Learned estimates of DFT results.

We ran ML-HSE06 hybrid DFT on Al<sub>2</sub>GaBN<sub>4</sub>(110) surface [P1] (from the bulk band edges) and found that its ionization potential (IP) is 6.38 eV.

We ran ML-r²SCAN+rVV10 on SnW<sub>17</sub>Se<sub>36</sub> [P-6m2] and found that its bulk modulus K is 50.2 GPa.

We ran ML-r²SCAN+D3 on amorphous As<sub>0.11</sub>Sb<sub>0.1</sub>Te<sub>0.68</sub>S<sub>0.11</sub> (remark: a learned potential made the glass) and found that its energy of formation per atom is 0.06 eV/atom.

When Bi<sub>2</sub>SiO<sub>4</sub>Te [P2<sub>1</sub>/c] is calculated with ML-r2SCAN meta-GGA, the effective mass of a hole (m*<sub>h</sub>) is 0.75 m_e.

When Tb on Sb's site in Sb2S2Se [R-3m] (in the growth that favours it most) is calculated with ML-r²SCAN+rVV10 with HSE06 band edges (remark: further charges may be stable), the formation energy for E<sub>F</sub> in the middle of the band gap is 0.21 eV.

We ran ML-DFT (PBEsol) on BaSc<sub>2</sub>SiN<sub>4</sub>(110) surface [I-42m] and found that its surface energy is 1.20 J/m^2.

When Cs<sub>9</sub>Ag<sub>3</sub>Te<sub>2</sub>Se<sub>4</sub> [R-3c] is calculated with ML-r²SCAN+rVV10, the ΔE<sub>f</sub> is -1.07 eV/atom.

When a Si-for-Al substitution in Sr<sub>3</sub>AlSb<sub>2</sub>P [Cmce] is calculated with an ML model of the study of a defect (r²SCAN+rVV10, against HSE06's band edges, with one trapped carrier's self-interaction removed) (remark: further charges may be stable), the defect formation enthalpy at mid-gap E<sub>F</sub> under the growth conditions most favourable to the defect is 0.70 eV.

We ran ML-r²SCAN+rVV10 on CsRbBa3IrAs3O13 [Amm2] and found that its shear modulus is 24.2 GPa.

When Ta<sub>2</sub>Ti<sub>4</sub>AlC<sub>4</sub> [P6<sub>3</sub>/mmc] is calculated with ML-r2SCAN meta-GGA, the ΔE<sub>f</sub> is -0.86 eV/atom.

When CuAl2-type Ni<sub>2</sub>B(101) with a Pd(001) overlayer is calculated with ML-r²SCAN+rVV10 (remark: this method failed a lab check), the ideal work of separation (W<sub>sep</sub>) is 4.10 J/m^2.

We ran ML-r²SCAN with HSE06 band edges on a N self-interstitial in Sr<sub>2</sub>VN<sub>3</sub> [Cmce] (remark: further charges may be stable) and found that its (0/-1) CTL above the VBM is 1.74 eV.

We ran ML-r²SCAN+rVV10 with HSE06 band edges on Ni(001) on Y2Si2O7(111) (thortveitite structure) and found that its Schottky barrier height for electrons is 2.42 eV.

When Sm3AuO6 [P-1] is calculated with ML-HSE06 hybrid DFT, the ε(0) is 15.4.

When Sm<sub>2</sub>BiSb [P6<sub>3</sub>/mmc] is calculated with ML-r2SCAN meta-GGA, the intraband plasma frequency is 1.94 eV.

We ran ML-r²SCAN+rVV10 on Ta-terminated TaN(10−12) (tungsten carbide type) with a La(001) overlayer (remark: this method failed a lab check) and found that its ideal work of separation (W<sub>sep</sub>) is 2.91 J/m^2.